Crystal  Functional  Remark  Estimated Tauc band gap [eV]
amorphous Ni93Zr7 oxide  ML-r2SCAN with HSE06's shift  a learned potential made the glass; this method failed a lab check  3.99
amorphous Ca$_{0.58}$Y$_{0.42}$O$_{1.21}$  ML-r2SCAN with HSE06's shift  a learned potential made the glass; this method failed a lab check  4.72
amorphous Si10Se74Te16  ML-r2SCAN with HSE06's shift  a learned potential made the glass; this method failed a lab check  1.16
a-Ta27.1La2O70.8  ML-r2SCAN with HSE06's shift  a learned potential made the glass; this method failed a lab check  4.68
amorphous Hf$_{0.58}$Zr$_{0.23}$Y$_{0.19}$O$_{1.91}$  ML-r2SCAN with HSE06's shift  a learned potential made the glass; this method failed a lab check  5.33
amorphous Si77Ca23 oxide  ML-r2SCAN with HSE06's shift  a learned potential made the glass; this method failed a lab check  6.77
amorphous Zn$_{0.29}$Ge$_{0.28}$Ga$_{0.23}$W$_{0.2}$O$_{1.8}$  ML-r2SCAN with HSE06's shift  a learned potential made the glass; this method failed a lab check  4.20
amorphous Hf$_{0.52}$Ta$_{0.48}$O$_{2.24}$  ML-r2SCAN with HSE06's shift  a learned potential made the glass; this method failed a lab check  4.84
amorphous S$_{0.59}$Hf$_{0.38}$Ti$_{0.03}$  ML-r2SCAN with HSE06's shift  a learned potential made the glass; this method failed a lab check  2.94
amorphous Si$_{0.55}$Mg$_{0.35}$Al$_{0.1}$O$_{1.6}$  ML-r2SCAN with HSE06's shift  a learned potential made the glass; this method failed a lab check  6.08
amorphous Co68Zr25B7 oxide  ML-r2SCAN with HSE06's shift  a learned potential made the glass; this method failed a lab check  3.99
amorphous Ti$_{0.71}$Hf$_{0.27}$Zn$_{0.02}$O$_{1.98}$  ML-r2SCAN with HSE06's shift  a learned potential made the glass; this method failed a lab check  4.10